Within ML-r2SCAN+U, rhombohedral ZnWF6 (R-3) is found to have an average electron effective mass of 23.1 m_e.
monoclinic C10H11N3O2S (Cc) was studied in ML-r2SCAN+rVV10, where its average electron effective mass equals 6.8 m_e.
Within ML-r2SCAN+rVV10, orthorhombic Cs2Tb2Hg3PbSe8 (Pmn2_1) is found to have an average electron effective mass of 0.40 m_e.
Within ML-DFT-r2SCAN, triclinic Sr3Be2Fe6F28 (P1) is found to have an average electron effective mass of 48 m_e.
Rb3VBr6 (P21/c) was studied in ML-r2SCAN+U+rVV10, where its average electron effective mass equals 24.9 m_e.
Within ML-DFT-r2SCAN, trigonal BeCl2 (P3_121) is found to have an average electron effective mass of 0.67 m_e.
Within ML-r2SCAN+rVV10, C8H6Cl2CuAl2 (C2/m) is found to have an average electron effective mass of 3.2 m_e.
Within ML-r2SCAN+rVV10, Cu2Hg4B2SeS7 (I-42m) is found to have an average electron effective mass of 0.133 m_e.
orthorhombic K2PbCu(NO2)6 (Fmmm) was studied in ML-DFT-r2SCAN, where its average electron effective mass equals 3.6 m_e.
trigonal NaPuVF6 (P-31c) was studied in ML-DFT-r2SCAN, where its average electron effective mass equals 28 m_e.
Within ML-r2SCAN+rVV10, Sr2BeN2 (Ibam) is found to have an average electron effective mass of 0.40 m_e.
orthorhombic Y2ZnSe4 (Pnma) was studied in ML-r2SCAN+rVV10, without spin-orbit coupling, over all directions, where its average electron effective mass equals 0.67 m_e.
Within ML-r2SCAN+rVV10, monoclinic FrCsNb2O2F8 (C2/m) is found to have an average electron effective mass of 7.2 m_e.
tetragonal BaCa(O2)2 (P4/mbm) was studied in ML-DFT-r2SCAN, where its average electron effective mass equals 0.79 m_e.
monoclinic RbAcPdO3 (C2/m) was studied in ML-DFT-r2SCAN, where its average electron effective mass equals 0.50 m_e.
Within ML-r2SCAN+rVV10, orthorhombic CsHoZnTe3 (Cmcm) is found to have an average electron effective mass of 0.50 m_e.
triclinic SiC2N6H12F6 (P-1) was studied in ML-r2SCAN+rVV10, where its average electron effective mass equals 1.13 m_e.
K4Rb6Si5H10F20 (P-1) was studied in ML-DFT-r2SCAN, where its average electron effective mass equals 1.25 m_e.
orthorhombic Rb6Sr3Hf6CdSe19 (Cmc2_1) was studied in ML-r2SCAN+rVV10, where its average electron effective mass equals 0.62 m_e.
Within ML-r2SCAN+rVV10, Tl3SbI4Br2 (C2) is found to have an average electron effective mass of 0.42 m_e.
orthorhombic Ba14TlP7F8 (Cmc2_1) was studied in ML-DFT-r2SCAN, where its average electron effective mass equals 0.91 m_e.
Within ML-r2SCAN+rVV10, rhombohedral Tl3SbSe3 (R3m) is found to have an average electron effective mass of 0.39 m_e.
orthorhombic MgMoO3 (Pnma) was studied in ML-r2SCAN+U, where its average electron effective mass equals 1.84 m_e.
triclinic Na2Mn2Rh5Se2S8 (P-1) was studied in ML-DFT-r2SCAN, where its average electron effective mass equals 1.36 m_e.
tetragonal Rb3ZnH5 (I4/mcm) was studied in ML-DFT-r2SCAN, where its average electron effective mass equals 0.89 m_e.
Within ML-DFT-r2SCAN, tetragonal K3Na6SnGe3P3O20 (I-42m) is found to have an average electron effective mass of 0.55 m_e.
CsIrO4 (I41/a) was studied in ML-DFT-r2SCAN, where its average electron effective mass equals 9.6 m_e.
Within ML-DFT-r2SCAN, orthorhombic GaTaO4 (Pnc2) is found to have an average electron effective mass of 1.72 m_e.
Within ML-DFT-r2SCAN, rhombohedral AgSc(SO4)2 (R-3) is found to have an average electron effective mass of 4.3 m_e.
orthorhombic KAuUSe3 (Cmcm) was studied in ML-DFT-r2SCAN, where its average electron effective mass equals 4.0 m_e.
monoclinic RbHg3Br7 (C2/m) was studied in ML-r2SCAN+rVV10, where its average electron effective mass equals 0.40 m_e.
Within ML-r2SCAN+rVV10, orthorhombic Rb4Ac2Mg2Te7 (Ibam) is found to have an average electron effective mass of 0.54 m_e.